Learned estimates of DFT results for possibly hypothetical materials.

Within ML-r2SCAN, Ni2RhIn9 (space group P4/mmm) is found to have a formation enthalpy of -0.1 eV/atom.